Estimated by a model fitted to DFT

{"formula": "fcc Pd(100)/C15 YPt₂(111)", "xc": "estimated r2SCAN+rVV10", "ideal work of separation (W_sep) [J/m²]": 4.27}
{"formula": "hexagonal Mg(10-11)/rhombohedral Ti₈C₅(01-12)", "xc": "estimated r2SCAN+rVV10", "ideal work of separation (W_sep) [J/m²]": 2.28}
{"formula": "Pnma SrSnO3(001) on P-4m2 AlInAs2(100) [zincblende (110)]", "xc": "estimated r2SCAN+rVV10", "ideal work of separation (W_sep) [J/m²]": 1.97}
{"formula": "cubic CoGa(111)/cubic AuZn(111)", "xc": "estimated r2SCAN+rVV10", "ideal work of separation (W_sep) [J/m²]": 3.21}
{"formula": "Pt(111)/fluorite-structured CeO₂(110)", "xc": "estimated r2SCAN+rVV10", "remark": "this method failed a lab check: a work of adhesion's change between two substrates", "separation work [J/m²]": 1.27}
{"formula": "orthorhombic BaPd(010)/fcc Ag(111)", "xc": "estimated r2SCAN+rVV10", "ideal work of separation (W_sep) [J/m²]": 1.2}
{"formula": "cubic SrPd₂(111)/hexagonal Si₃N₄(10-10)", "xc": "estimated r2SCAN+rVV10", "remark": "this method failed a lab check: work of separation", "ideal work of separation (W_sep) [J/m²]": 2.38}
{"formula": "R-3m RbSmSe2(10-14) on P42/m PdS(110)", "xc": "estimated r2SCAN+rVV10", "ideal work of separation (W_sep) [J/m²]": 0.63}
{"formula": "rhombohedral LaCuO₃(01-12)/tetragonal V₃B₂(201)", "xc": "estimated r2SCAN+rVV10", "ideal work of separation (W_sep) [J/m²]": 6.39}
{"formula": "I4/mcm Co2B(101) on P4/nmm LaOF(100)", "xc": "estimated r2SCAN+rVV10", "remark": "this method failed a lab check: work of separation", "ideal work of separation (W_sep) [J/m²]": 1.08}
{"formula": "Imma BaAg2(121) on P6/mmm YB2(11-20)", "xc": "estimated r2SCAN+rVV10", "ideal work of separation (W_sep) [J/m²]": 1.76}
{"formula": "tetragonal ZrH₂(101)/orthorhombic Mo₂C(010)", "xc": "estimated r2SCAN+rVV10", "ideal work of separation (W_sep) [J/m²]": 3.14}
{"formula": "I4/mcm Pt3Ge(211) on R-3m NaN3(01-12)", "xc": "estimated r2SCAN+rVV10", "remark": "this method failed a lab check: work of separation", "ideal work of separation (W_sep) [J/m²]": 0.62}
{"formula": "Im-3m W(111) on P21/m ZrSe3(101)", "xc": "estimated r2SCAN+rVV10", "remark": "this method failed a lab check: work of separation", "ideal work of separation (W_sep) [J/m²]": 2.65}
{"formula": "P-3m1 PtSe2(0001) on P42/mnm MgF2(110)", "xc": "estimated r2SCAN+rVV10", "remark": "this method failed a lab check: work of separation", "ideal work of separation (W_sep) [J/m²]": 0.25}
{"formula": "B2 TiRe(111)/cubic Pd₃Sn(111)", "xc": "estimated r2SCAN+rVV10", "ideal work of separation (W_sep) [J/m²]": 3.74}
{"formula": "orthorhombic V₂B₃(010)/rock-salt NaI(100)", "xc": "estimated r2SCAN+rVV10", "remark": "this method failed a lab check: work of separation", "ideal work of separation (W_sep) [J/m²]": 0.64}
{"formula": "orthorhombic PtSi(101)/tetragonal Nb₅Se₄(110)", "xc": "estimated r2SCAN+rVV10", "ideal work of separation (W_sep) [J/m²]": 1.51}
{"formula": "P63/mmc Re(10-10) on R-3c Ni3C(01-12)", "xc": "estimated r2SCAN+rVV10", "ideal work of separation (W_sep) [J/m²]": 5.33}
{"formula": "Immm V3B4(001) on P6/mmm Li3N(11-20)", "xc": "estimated r2SCAN+rVV10", "remark": "this method failed a lab check: work of separation", "ideal work of separation (W_sep) [J/m²]": 2.88}
{"formula": "Fm-3m Pt(100) on F-43m CdTe(100)", "xc": "estimated r2SCAN+rVV10", "remark": "this method failed a lab check: work of separation", "ideal work of separation (W_sep) [J/m²]": 2.59}
{"formula": "bcc Cs(100)/tetragonal Ca₄As₂O(001)", "xc": "estimated r2SCAN+rVV10", "remark": "this method failed a lab check: work of separation", "ideal work of separation (W_sep) [J/m²]": 0.29}
{"formula": "fcc Rh(100)/tetragonal CrO₂(100)", "xc": "estimated r2SCAN+rVV10", "ideal work of separation (W_sep) [J/m²]": 2.19}
{"formula": "tetragonal TaMoN(001)/cubic Ir(100)", "xc": "estimated r2SCAN+rVV10", "ideal work of separation (W_sep) [J/m²]": 3.34}
{"formula": "orthorhombic LaRh(001)/cubic Si(111)", "xc": "estimated r2SCAN+rVV10", "remark": "this method failed a lab check: work of separation", "ideal work of separation (W_sep) [J/m²]": 2.71}
{"formula": "Sn(100)/valentinite-structured Sb₂O₃(100)", "xc": "estimated r2SCAN+rVV10", "remark": "this method failed a lab check: a work of adhesion's change between two substrates", "separation work [J/m²]": 0.23}
{"formula": "P63/mmc Mg(10-11) on P63/mmc Lu(10-10)", "xc": "estimated r2SCAN+rVV10", "ideal work of separation (W_sep) [J/m²]": 2.01}
{"formula": "P63/mmc Ti2AlC(0001) on Fm-3m ThO2(111)", "xc": "estimated r2SCAN+rVV10", "remark": "this method failed a lab check: work of separation", "ideal work of separation (W_sep) [J/m²]": 1.96}
{"formula": "bcc Na(111)/bcc Ta(111)", "xc": "estimated r2SCAN+rVV10", "ideal work of separation (W_sep) [J/m²]": 1.37}
{"formula": "Fm-3m Ni(111) on I4/m Zr5Te4(110)", "xc": "estimated r2SCAN+rVV10", "ideal work of separation (W_sep) [J/m²]": 2.16}
{"formula": "cubic CoSi₂(110)/hexagonal Ti(10-11)", "xc": "estimated r2SCAN+rVV10", "ideal work of separation (W_sep) [J/m²]": 4.67}
{"formula": "Ta(110)/Ti-terminated 312 MAX-structured Ti₃SiC₂(0001)", "xc": "estimated r2SCAN+rVV10", "remark": "this method has passed no lab check, and failed one on pairs that react", "separation work [J/m²]": 4.7}